# Estimates from a network trained on simulations for materials that may not exist (not calculations)

At the ML-r²SCAN level, LaMgZn (P-62m) shows an estimated VBM–CBM gap of 0.0 eV. According to ML-B3LYP, BGa3MnO10Sc2 (Pnma) has an optical dielectric constant of 3.6.